formula; method; remark; W_adh (upper limit 2 × metal surface energy) [J/m²]
Pt(111) on top of YTaO4(010); ML-r²SCAN+rVV10; this method failed a lab check; 0.76
Na(110) on top of BeO(10−10); ML-r²SCAN+rVV10; this method failed a lab check; 0.331
Ir(111) on top of Sn-ended Zr2SnC(0001); ML-r²SCAN+rVV10; this method failed a lab check; 3.44
Ni(111) on top of Nb2C(01−11); ML-r²SCAN+rVV10; this method failed a lab check; 4.09
RuAl(110) on V-ended SrVO3(001) (cubic perovskite structure); ML-r²SCAN+rVV10; this method failed a lab check; 2.11
V(110) on top of YPO4(100); ML-r²SCAN+rVV10; this method failed a lab check; 1.29
AgMg(110) on top of CaO(001); ML-r²SCAN+rVV10; this method failed a lab check; 0.73
Na(110) on top of MoO3(100); ML-r²SCAN+rVV10; this method failed a lab check; 0.58